Surrogate-model predictions

Compound & Theory & Work of separation [J/m²] \\
\hline
I4/mcm CoSn2(110) on P6/mmm TiB2(0001) & ML-predicted r2SCAN+rVV10 & 3.74 \\